Surrogate-model predictions

4H-CSi, interstitial vanadium diffusion, q = +2 by surrogate HSE06 hybrid DFT -> migration barrier 3.12 eV
ZnTe (space group F-43m), interstitially diffusing Se in charge state -2, zinc-blende by ML-predicted HSE06 -> kinetic barrier to long-range diffusion 1.23 eV
InP (space group F-43m), rhenium migration by the vacancy mechanism, zinc-blende, on In's site, paired with a vacancy of In, charge -4 by ML-r2SCAN -> migration barrier 2.02 eV
fluorite-type CoSi2, S_Si with a neighbouring V_Si by estimated r2SCAN -> migration energy 2.09 eV
AlAs (space group F-43m), Ta migration by the interstitial mechanism, zinc-blende, charge +4 by ML-r2SCAN -> kinetic barrier to long-range diffusion 2.06 eV
Y2O3 (space group Ia-3), Bi interstitial in the +3 charge state, bixbyite by ML-predicted r2SCAN -> diffusion barrier 1.65 eV
ZnS (space group F-43m), Sc migration by the interstitial mechanism, zinc-blende, charge +3 by estimated r2SCAN -> energy barrier for diffusion (excluding formation) 1.35 eV
GaAs, Ta_Ga with a neighbouring V_Ga in the -1 charge state, zinc-blende by ML-estimated HSE06 -> activation energy for migration 2.06 eV
Al2O3 (space group C2/m), interstitial Mo diffusion, θ-phase, charge +4 by ML-predicted HSE06 -> long-range migration barrier 1.72 eV
Cu2O (space group Pn-3m), Sn migration by the interstitial mechanism, cuprite, charge 0 by surrogate r2SCAN -> migration energy 0.46 eV
YOF, Cr(i) carrying total charge 0, rhombohedral by estimated r2SCAN -> activation energy for migration 1.81 eV
BeO, -2 state of the Sr_Be–V_Be complex, wurtzite by estimated r2SCAN -> migration barrier 2.52 eV
Sc2O3, interstitial Ge in the 0 charge state, bixbyite by ML-r2SCAN -> energy barrier for diffusion (excluding formation) 1.05 eV
SiO2 (space group P3221), +1 state of Cr in interstitial configuration, α-quartz by surrogate r2SCAN -> migration enthalpy 0.42 eV
SnO2 (space group P42/mnm), +4 state of the S interstitial, rutile by ML-estimated HSE06 -> hopping barrier for long-range diffusion 1.61 eV
ZrSiO4 (space group I41/amd), interstitial Be diffusion, zircon-type, charge +2 by ML-estimated r2SCAN -> migration barrier 0.39 eV